Estimates, from a fitted model

# ML-estimated H_V [GPa]; ML-estimated volume per atom [Å³]; ML-estimated Young's modulus [GPa]
In2O [Pbca] is 2.06 20.0 56
iron(III) selenide is 1.77 18.20 46.9
Ta0.23Nb0.69As is 5.3 17.41 235
BMoPb is 5.6 15.60 168
Br8Sb2Se3Sn is 0.71 32.9 18.6
B0.4Mn2.15Ge1.6Ir5 [P4/mbm] is 7.0 13.81 226
Fe4LaNb4O16Rb is 7.8 12.55 155
NaO27Rb5Ti6 is 3.08 14.93 65
AsCTi2 is 8.7 13.46 268
NiB4 is 25.8 7.44 365
EuInCuS3 is 2.23 22.2 64
MnV3 [Fm-3m] is 5.7 13.24 166
Y0.75Lu0.25Si1.67 is 6.3 18.86 147
FeRh3 is 2.11 13.44 311
Mo0.3252Ta0.4878Zr0.034B2 is 25.9 8.76 523
O4Yb is 4.60 12.71 81
Sb0.5Cu0.5 [Fm-3m] is 2.35 19.53 76
Bi2GdMg2 is 2.17 29.8 63
EuSn is 1.77 31.5 61
Ca2Ge3PbSeO12 is 4.79 13.33 92
CF3S is 1.04 15.29 11.3
CrIr8 is 3.37 13.96 529
AsGa6 is 3.15 20.8 84
Al5O12Sc3 is 16.5 9.92 296